Sr2FeSnO6 in #225, neutral Sn vacancy defect, μ_Sn at the Sn-rich limit by ML-r²SCAN+U => formation energy 8.1 eV
Pd2BiSb3 in #148, neutral Bi vacancy defect, μ_Bi at the Bi-rich limit by ML-r²SCAN+rVV10 => formation energy 1.6 eV
Ac2Pd3Cu in #69, neutral Cu vacancy defect, μ_Cu at the Cu-rich limit by ML-r2SCAN => formation energy 0.5 eV
Ru2PbZrO6 in #14, neutral O vacancy defect, μ_O at the O-rich limit by ML-r²SCAN+U => formation energy 4.1 eV
VCo3Sn2Pd3PtAu2 in P4mm, neutral Pt vacancy, Pt-rich by ML-r2SCAN => formation energy 1.2 eV
Rb3Co(NO3)Cl4 in #62, neutral O vacancy defect, μ_O at the O-rich limit by ML-r²SCAN+U => formation energy 2.1 eV
Sc2CoHf in #123, neutral Co vacancy defect, μ_Co at the Co-rich limit by ML-r2SCAN => formation energy 1.5 eV
Hf8O15 in P1, neutral Hf vacancy, Hf-rich by ML-r2SCAN => formation energy 2.8 eV
Zn3MnTe4 in #115, neutral Te vacancy defect, μ_Te at the Te-rich limit by ML-r²SCAN+rVV10 => formation energy 3.5 eV
GeNb3Se6 in #193, neutral Se vacancy defect, μ_Se at the Se-rich limit by ML-r2SCAN => formation energy 3.1 eV
Mg2MnTa3N6 in #193, neutral N vacancy defect, μ_N at the N-rich limit by ML-r2SCAN => formation energy 2.8 eV
Cu3TaS4 in P-43m, neutral S vacancy, S-rich by ML-r2SCAN => formation energy 4.1 eV